These calculated values have been blurred a little, so none is exact

monoclinic HfO2, vacancy on the Hf site paired with an extra, interstitial H atom by approximate HSE06 → distance of the -1/-3 level below the conduction band 4.06 eV